1. KCrSnO4 in Pm: ML-r²SCAN+U shifted to the HSE06 gap predicted excess of the optical onset over the energy gap 0.656 eV
2. TeSn2P2 in I4/mmm: ML-r2SCAN meta-GGA interband contribution to ε2 at 0.5 eV 12.6
3. CaS(100)/CaF2(110): ML-r²SCAN+rVV10 with HSE06 band edges conduction band offset (film relative to the substrate) -1.36 eV
4. Na2Si2O5 in Pbcn: ML-r2SCAN meta-GGA integrated molar absorption coefficient of the strongest IR band 877 km/mol